1. LaNi2Rh3 (P6/mmm): ML-DFT-r2SCAN plasma frequency 4.65 eV
2. VS2I2 (P-1): ML-DFT-HSE06 electronic permittivity 5.67